Crystal  Space group  Case  Theory  Result
hexagonal Zr$_{3}$Cu$_{4}$P$_{2}$  P$\bar{6}$2m  (10$\bar{1}$0) slab  ML-RPBE  DFT (RPBE) adsorption energy for N* -1.93 eV
ZrTi2Si2  I4/mmm  (110) surface  ML-RPBE  DFT (RPBE) adsorption energy for O* -2.48 eV
PtCu  R-3m  (0001) surface  ML-DFT (r2SCAN)  NH$_{3}$ adsorption energy using the regularized-restored SCAN (r²SCAN) functional -0.87 eV
orthorhombic Nb$_{2}$ScSi$_{2}$  Immm  (1 1 2) slab  ML-RPBE  DFT (RPBE) adsorption energy for N* -1.88 eV
Y3Rh2In3  P-62m  (30-32) surface  ML-RPBE  DFT (RPBE) adsorption energy for N* -0.57 eV
tetragonal Fe$_{2}$Mo$_{2}$Be  I4/mmm  (0 0 1) slab  ML-DFT (r2SCAN)  E$_{ads}$(F) from r2SCAN -1.47 eV
tetragonal CaPd$_{3}$Ge  P4mm  (1 1 2) slab  ML-RPBE  DFT (RPBE) adsorption energy for O* 0.31 eV
Tc4Os3Al  C2  (20-1) surface  ML-RPBE  DFT (RPBE) adsorption energy for C* 1.17 eV
tetragonal ZnSiP$_{2}$  I$\bar{4}$2d  (2 1 3) slab  ML-RPBE  DFT (RPBE) adsorption energy for H* -0.26 eV
RuAl3  Pm-3m  (211) surface  ML-DFT (r2SCAN)  E$_{ads}$(O) from r2SCAN -1.82 eV
orthorhombic Tb$_{6}$CrFeCo$_{3}$BN$_{12}$  Ibam  (0 1 0) slab  ML-RPBE  RPBE E$_{ad}$(CO) -1.09 eV
tetragonal VCo$_{5}$Ga$_{4}$  P4/mmm  (0 0 1) slab  ML-RPBE  RPBE E$_{ad}$(OH) -0.28 eV
tetragonal TiSi$_{2}$Al  I4/mmm  (1 1 2) slab  ML-RPBE  DFT (RPBE) adsorption energy for N* -0.78 eV
tetragonal Mg$_{3}$NiPt$_{12}$  P4/mmm  (1 0 2) slab  ML-DFT (r2SCAN)  E$_{ads}$(F) from r2SCAN -0.64 eV
cubic NaLa$_{3}$Tl$_{4}$  Im$\bar{3}$m  (1 1 0) slab  ML-RPBE  DFT (RPBE) adsorption energy for N* -1.23 eV
MoCaB  Cmcm  (010) surface  an ML model of the study of adsorption in HSE06 (starting from r2SCAN's structures)  ΔE_H* (HSE06) -0.69 eV
ErRu2SiC  Cmcm  (112) surface  ML-RPBE  DFT (RPBE) adsorption energy for H* -0.74 eV
orthorhombic CaAg$_{2}$Al$_{5}$  Immm  (0 1 2) slab  ML-DFT (r2SCAN)  NH$_{3}$ adsorption energy using the regularized-restored SCAN (r²SCAN) functional -0.89 eV
tetragonal Pd$_{2}$ZnAl  P4/mmm  (1 0 0) slab  ML-RPBE  DFT (RPBE) adsorption energy for O* -0.28 eV
Sc3BiPO  P21/m  (001) surface  an ML model of the study of adsorption in HSE06 (starting from r2SCAN's structures)  ΔE_H* (HSE06) -0.27 eV
tetragonal Sn$_{2}$GeO$_{4}$  I4$_{1}$/amd  (1 1 2) slab  ML-RPBE  DFT (RPBE) adsorption energy for O* 1.71 eV
tetragonal Nb$_{3}$Ge$_{4}$W$_{2}$C$_{2}$  P$\bar{4}$m2  (0 0 1) slab  an ML model of the study of adsorption in HSE06 (starting from r2SCAN's structures)  ΔE_O* (HSE06) 0.60 eV
rhombohedral MnCd$_{2}$Te$_{4}$  R$\bar{3}$m  (0001) slab  an ML model of the study of adsorption in HSE06+D4 (starting from r2SCAN's structures)  HSE06-D4 E$_{ad}$ of H 0.51 eV
orthorhombic Ti$_{2}$PdZr$_{2}$  Immm  (0 0 1) slab  ML-RPBE  DFT (RPBE) adsorption energy for N* -2.95 eV